Machine-learning estimates, not calculations

With estimated r2SCAN+rVV10, we obtain for Fm-3m Tl2PtCl6(110) on Cmc21 Sr2Nb2O7(010) a work of separation of 0.23 J/m². Calculations on InP(110) [F4̄3m] with a Cu₂SiS₃(010) [Cc] overlayer with estimated r2SCAN+rVV10 yield a work of separation of 0.57 J/m².